Machine-learning estimates, not calculations

Crystal	Space group	System	Method	Result
h-BN	-	substitutional Sr on the B sublattice paired with Zr on the B site	surrogate HSE06	binding energy (positive if they attract) (between neutral defects) 3.47 eV
α-quartz SiO2	-	magnesium on the silicon site next to substitutional scandium on the silicon sublattice	ML-estimated HSE06	binding energy (positive if they attract) (Mg_Si(0) + Sc_Si(0) → Mg_Si–Sc_Si(0)) 2.72 eV
diamond cubic Si	Fd-3m	nearest-neighbour configuration of an interstitial Ni atom and O substituting for Si	ML-HSE06	binding energy (positive if they attract) (O_Si(-1) + Ni_i(0) → O_Si–Ni_i(-1)) 0.99 eV
zinc-blende GaAs	-	vacancy of As next to interstitial Li	ML-estimated HSE06	stabilization energy of the pair in v_As(-1) + Li_i(+1) → v_As–Li_i(0) 0.77 eV
corundum (Al2O3)	-	Be on Al's site next to Y on Al's site	ML-estimated HSE06	binding energy for Be_Al(-1) + Y_Al(0) → Be_Al–Y_Al(-1) 0.27 eV
4H-SiC	-	Au_Si-Be_i complex	ML-predicted HSE06	charge-neutral pair binding energy 4.57 eV
alpha-GaN	-	Na on Ga's site next to Si on N's site	ML-HSE06	complex binding energy, Na_Ga(-2) + Si_N(-1) → Na_Ga–Si_N(-3) -1.16 eV
wurtzite AlN	-	substitutional tin on the aluminum sublattice beside a germanium atom occupying an aluminum site	ML-estimated HSE06	complex binding energy, Ge_Al(+1) + Sn_Al(+1) → Ge_Al–Sn_Al(+2) -0.55 eV
monoclinic HfO2	-	As substituting for O with one La atom in place of a host Hf atom as its nearest neighbour	estimated HSE06	complex binding energy, As_O(+5) + La_Hf(-1) → As_O–La_Hf(+4) 1.66 eV
Hf0.5Zr0.5O2 in hafnia's polar orthorhombic form, with Hf and Zr in alternate (001) planes	-	Be substituting for Hf paired with substitutional Ga on the Zr site at nearest-neighbour distance	ML-predicted HSE06	binding energy when E_F lies at the host's own trapped hole's level 1 eV
romarchite (SnO)	-	first-neighbour pair formed by an interstitial H atom and interstitial Fe	ML-HSE06	binding energy for E_F pinned at mid-gap -0.05 eV
rutile GeO2	-	Ca on Ge's site next to Cl on O's site	ML-HSE06	neutral binding energy 3.78 eV
baddeleyite (ZrO2)	-	single W atom replacing Zr paired with Ba on the Zr sublattice at nearest-neighbour distance	ML-predicted HSE06	reaction energy gain for Ba_Zr(0) + W_Zr(+2) → Ba_Zr–W_Zr(+2) 0.26 eV
wurtzite BeO	-	Fe_Be substitution next to Li replacing a Be atom	surrogate HSE06	binding energy (positive if they attract) (Fe_Be(-1) + Li_Be(-1) → Fe_Be–Li_Be(-2)) -0.44 eV
sphalerite (ZnS)	-	nearest-neighbour configuration of In occupying one Zn site and the Cd-on-Zn substitution	ML-estimated HSE06	binding energy (positive if they attract) (between neutral defects) 0.08 eV
beta-Si3N4	P63/m	1NN complex of the Na interstitial with an interstitial H atom	ML-HSE06	binding energy (positive if they attract) (H_i(-1) + Na_i(-1) → H_i–Na_i(-2)) 0.03 eV
zinc-blende BAs	-	C on As's site next to N on As's site	ML-HSE06	binding energy (positive if they attract) (C_As(-1) + N_As(0) → C_As–N_As(-1)) 0.01 eV
diamond-cubic Ge	Fd-3m	Ni substituting for Ge adjacent to the Ga_Ge substitutional defect	estimated HSE06	binding energy (positive if they attract) (Ga_Ge(-1) + Ni_Ge(0) → Ga_Ge–Ni_Ge(-1)) 0.17 eV
diamond	-	single Ni interstitial paired with the C vacancy at nearest-neighbour distance	ML-estimated HSE06	binding energy (positive if they attract) (v_C(-1) + Ni_i(+1) → v_C–Ni_i(0)) 6.51 eV
sphalerite ZnSe	-	Al_Zn substitution next to Sn replacing a Zn atom	ML-estimated HSE06	defect-pair binding energy for Al_Zn(+1) + Sn_Zn(+2) → Al_Zn–Sn_Zn(+3) -0.58 eV
bixbyite In2O3	-	Ca_In substitutional defect and substitutional N on the O site on neighbouring sites	ML-predicted HSE06	charge-neutral pair binding energy 1.44 eV
cubic Sc2O3	Ia-3	nearest-neighbor pair of selenium replacing an oxygen atom and a P_Sc substitution	surrogate HSE06	binding energy of the complex formed via P_Sc(+2) + Se_O(0) → P_Sc–Se_O(+2) 1.31 eV
2H-MoS2	P63/mmc	single Sb atom replacing Mo paired with substitutional F on the S site at nearest-neighbour distance	ML-predicted HSE06	binding energy (positive if they attract) (between neutral defects) 1.45 eV
rhombohedral LaAlO3	-	Si replacing an Al atom next to a Mn_i interstitial	ML-HSE06	energy released by the reaction Si_Al(+1) + Mn_i(+4) → Si_Al–Mn_i(+5) -0.42 eV